compound, space group, method, bulk over shear modulus
Mg₂Au₂Al₃, #12, ML-r²SCAN, 2.2
Zr2WTe4Se2, R3m, ML-r²SCAN+rVV10, 1.6
Sc4Rh5Cu, P2, ML-r²SCAN, 2.7
Sr₂RhHg, #225, ML-r²SCAN+rVV10, 2.4
LaRhPdF, P4/nmm, ML-r²SCAN, 3.2
C₁₇K₁₅BrO₄, #1, ML-r²SCAN+rVV10, 2.2
BaSr₆Ca₃PPt₃, #107, ML-r²SCAN, 1.8
ScV₂Zn₂, #12, ML-r²SCAN, 2.5